Surrogate-model predictions

{"compound": "ZrMo2(100)/KPrO2(10-14) interface", "method": "ML-estimated r²SCAN+rVV10", "remark": "this method failed a lab check: work of separation", "work of interfacial separation [J/m2]": 1.33}